Estimated by a model fitted to DFT

ML-r2SCAN+rVV10 gives RhTe(10-10) deposited on SmRh(110) an ideal work of separation (W_sep) of 1.97 J/m^2.